Machine-learning estimates for possibly hypothetical materials (not simulated directly).

ML-r2SCAN, quasi-harmonic to first order run on C12H11N5O [P21] finished: mean linear thermal expansion at 300 K by r2SCAN = 22.1 10⁻⁶/K